Surrogate-model predictions

According to ML-estimated HSE06, the Mg_Si-Sn_Si pair in 4H-SiC [P63mc] has a binding energy when E_F lies at the valence band's top of -0.04 eV. According to ML-predicted HSE06, the 1NN complex of Na occupying one Al site with the Cu interstitial in α-Al2O3 (remark: shallow levels aren't counted) has a -1/-3 level relative to the VBM of 7.88 eV.